These calculated values have been blurred a little, so none is exact

Q: What does approximate HSE06 give for the 1NN complex of the Sc_Hf substitutional defect with Y occupying one Hf site in monoclinic HfO2 (P21/c)?
A: The E_B (neutral) is 1.33 eV.